Read every value below as a machine-learned estimate of what the stated method would give, not as a calculation or measurement. Some random noise has been added.

What does ML-estimated DFT (r2SCAN) give for the bulk-to-interface transfer energy (dopant energy at the best interface site minus that in the semiconductor) of one Sc atom in an interstitial position in the interfacial region of Bi (arsenic type)/Si(001) (remark: an idealized interface)? -1.3 eV.
In ML-estimated DFT (r2SCAN), the dopant segregation energy associated with a single Hf interstitial at the interface of amorphous Ca0.8Ge0.2O1.2 on SiGe(001) (remark: an idealized interface; a learned potential made the glass) is about -3.7 eV.
For interstitial vanadium at the interface between Ca and Si(110) (remark: an idealized interface), we find the ML-estimated DFT (r2SCAN) bulk-to-interface transfer energy (dopant energy at the best interface site minus that in the semiconductor) to be -1.7 eV.
Question: For the Ru2Si/Ge(111) heterointerface hosting interstitial C (remark: an idealized interface), what is the interface segregation energy (lowest-energy interface site minus semiconductor bulk site) in ML-estimated DFT (r2SCAN)? Answer: -2.11 eV.
In the ML-estimated DFT (r2SCAN) description of an extra Sc atom between lattice sites at the plane of contact between amorphous Ta0.9Nb0.1O2.5 and Si(001) (remark: an idealized interface; a learned potential made the glass), the interfacial dopant segregation energy is -4.39 eV.
